## CdBeS2 (space group I-42d), at 300 K
ML-r2SCAN results
lattice thermal conductivity along the c axis: 8.4 W m-1 K-1

## Sr₄Y₅CuSe₁₂ (space group Cm), at 300 K
ML-r2SCAN results
lattice thermal conductivity along the c axis: 1.24 W m-1 K-1

## Sr₇CaZr₂As₈ (space group P4₂/nmc), at 300 K
ML-r2SCAN+rVV10 results
lattice thermal conductivity along the c axis: 1.68 W m-1 K-1

## KAl₃Si₂F₁₈ (space group P3̄m1), at 300 K
ML-r2SCAN+rVV10 results
lattice thermal conductivity along the c axis: 1.06 W m-1 K-1

## MgP6Pd2Ru2O24 (space group R-3), at 300 K
ML-r2SCAN results
lattice thermal conductivity along the c axis: 3.29 W m-1 K-1

## BiSiPO₆ (space group P2₁), at 300 K
ML-r2SCAN results
lattice thermal conductivity along the c axis: 2.43 W m-1 K-1

## yttrium thiophosphate (space group Pmm2), at 300 K
ML-r2SCAN+rVV10 results
lattice thermal conductivity along the c axis: 0.97 W m-1 K-1

## La₃WO₆(BO₃) (space group P2₁), at 300 K
ML-r2SCAN results
lattice thermal conductivity along the c axis: 1.34 W m-1 K-1

## NaLi₃GdCr₃O₁₂ (space group R32), at 300 K
ML-r2SCAN+U results
lattice thermal conductivity along the c axis: 1.65 W m-1 K-1

## KNaTiO3 (space group Cmcm), at 300 K
ML-r2SCAN results
lattice thermal conductivity along the c axis: 8.2 W m-1 K-1

## PbFe(TeO₃)₂ (space group C2/c), at 300 K
ML-r2SCAN+U results
lattice thermal conductivity along the c axis: 1.26 W m-1 K-1

## Sr₅Mg₁₀Cr₃Mo₂N₂₀ (space group P2₁2₁2₁), at 300 K
ML-r2SCAN results
lattice thermal conductivity along the c axis: 3.06 W m-1 K-1

## InAsSe (space group Pnma), at 300 K
ML-r2SCAN+rVV10 results
lattice thermal conductivity along the c axis: 1.23 W m-1 K-1

## LiYO₂ (space group P2₁/c), at 300 K
ML-r2SCAN results
lattice thermal conductivity along the c axis: 7.0 W m-1 K-1

## Ra₂CaAl₂P₄ (space group C2/m), at 300 K
ML-r2SCAN+rVV10 results
lattice thermal conductivity along the c axis: 2.38 W m-1 K-1

## InGa2Se5 (space group P-1), at 300 K
ML-r2SCAN+rVV10 results
lattice thermal conductivity along the c axis: 1.28 W m-1 K-1

## Ba₃Al₂N₄ (space group Pnna), at 300 K
ML-r2SCAN results
lattice thermal conductivity along the c axis: 2.13 W m-1 K-1

## ZnFe₇Si₄O₁₆ (space group Cm), at 300 K
ML-r2SCAN+U results
lattice thermal conductivity along the c axis: 4.3 W m-1 K-1

## Zn2Mn3O8 (space group Pmn21), at 300 K
ML-r2SCAN+U results
lattice thermal conductivity along the c axis: 10.4 W m-1 K-1

## RbZn₂(BO₃)Cl₂ (space group R32), at 300 K
ML-r2SCAN results
lattice thermal conductivity along the c axis: 0.63 W m-1 K-1

## TiSn₇O₁₆ (space group R3̄), at 300 K
ML-r2SCAN results
lattice thermal conductivity along the c axis: 21.9 W m-1 K-1

## As₂SeO₂ (space group P2₁/c), at 300 K
ML-r2SCAN+rVV10 results
lattice thermal conductivity along the c axis: 2.67 W m-1 K-1

## SrAg₃GaSe₄ (space group C2/m), at 300 K
ML-r2SCAN+rVV10 results
lattice thermal conductivity along the c axis: 0.40 W m-1 K-1

## double perovskite strontium yttrium ruthenate, at 300 K
ML-r2SCAN results
lattice thermal conductivity along the c axis: 3.25 W m-1 K-1